a-Zr₀.₇Si₀.₃O₂–4H-SiC interface | ML-r²SCAN with hybrid band edges (remark: a learned potential made the glass; this method failed a lab check) | electron barrier 0.91 eV
a-Ca₀.₆Sr₀.₄O–monolayer WSe₂ interface | ML-r²SCAN with hybrid band edges (remark: a learned potential made the glass; this method failed a lab check) | electron barrier 2.47 eV
a-Zr₀.₉Ga₀.₁O₁.₆₇N₀.₁₉–GaN interface | ML-r²SCAN with hybrid band edges (remark: a learned potential made the glass; this method failed a lab check) | electron barrier 1.11 eV
a-Hf₀.₉Sc₀.₁O₁.₉₅–4H-SiC interface | ML-r²SCAN with hybrid band edges (remark: a learned potential made the glass; this method failed a lab check) | electron barrier 0.86 eV
amorphous B0.9Nb0.1O1.6 on GaSb | ML-r²SCAN with hybrid band edges (remark: a learned potential made the glass; this method failed a lab check) | electron barrier 2.44 eV
amorphous B0.8In0.2O1.9 on GaN | ML-r²SCAN with hybrid band edges (remark: a learned potential made the glass; this method failed a lab check) | electron barrier 1.99 eV
a-Pr₀.₇Dy₀.₃S₁.₅–InAs interface | ML-r²SCAN with hybrid band edges (remark: a learned potential made the glass; this method failed a lab check; 4f levels left out) | electron barrier 2.23 eV
a-Si₀.₇Ti₀.₃O₂–monolayer WSe₂ interface | ML-r²SCAN with hybrid band edges (remark: a learned potential made the glass; this method failed a lab check) | electron barrier 0.70 eV